ML-r²SCAN with HSE06's shift gives amorphous La48Zr35Al17 oxynitride with 27% N (remark: a learned potential made the glass; this method failed a lab check) a predicted Tauc gap of 3.53 eV.
ML-RPBE gives the (101) face of V5Mn4Pd (P4/mmm, no. 123) an OH adsorption energy (RPBE) of -1.53 eV.